Properties predicted by machine learning for known or invented materials (not calculations)

## Li6Zn2Si3HgTe12 (Cmc21), at 300 K
ML-r²SCAN+rVV10 results
lattice thermal conductivity without isotope scattering: 1.19 W m-1 K-1

## KNiRhF6 (P-31c, #163), T/K = 300
ML-r²SCAN+U results
lattice thermal conductivity without isotope scattering: 2.52 W m-1 K-1

## Ag2CdSiTe3Se (Cm, #8)
ML-r²SCAN+rVV10 results
Tr(κ_L)/3 of the isotopically pure material at 300 K (BTE, r2SCAN functional): 0.58 W m-1 K-1

## CsSnBi (C2221)
ML-r2SCAN meta-GGA results
Tr(κ_L)/3 of the isotopically pure material at 300 K (BTE, r2SCAN functional): 0.242 W m-1 K-1

## BeSnN2 (I-42d, #122), T/K = 300
ML-r2SCAN meta-GGA results
lattice thermal conductivity without isotope scattering: 30.3 W m-1 K-1

## SrHgTe2SeO8 (P2_1/c, #14), T/K = 300
ML-r2SCAN meta-GGA results
lattice thermal conductivity without isotope scattering: 0.92 W m-1 K-1

## SrYAlTiO6 (Pc, #7), temperature: 300
ML-r2SCAN meta-GGA results
Tr(κ_L)/3 of the isotopically pure material at 300 K (BTE, r2SCAN functional): 4.6 W m-1 K-1

## CsCeAgS3 (I4/mmm, #139), T/K = 300
ML-r²SCAN+rVV10 results
lattice thermal conductivity without isotope scattering: 1.90 W m-1 K-1

## K2Cd3Te4 (Ibam), temperature: 300
ML-r²SCAN+rVV10 results
Tr(κ_L)/3 of the isotopically pure material at 300 K (BTE, r2SCAN functional): 0.46 W m-1 K-1

## ZnInAlSe4 (I-4, #82), T/K = 300
ML-r²SCAN+rVV10 results
lattice thermal conductivity without isotope scattering: 6.6 W m-1 K-1

## ordered Hg0.5Zn0.5S (P3m1, #156), T/K = 300
ML-r²SCAN+rVV10 results
lattice thermal conductivity without isotope scattering: 1.96 W m-1 K-1

## Be4Ag2B2Te8S (C2/c, #15)
ML-r²SCAN+rVV10 results
Tr(κ_L)/3 of the isotopically pure material at 300 K (BTE, r2SCAN functional): 2.06 W m-1 K-1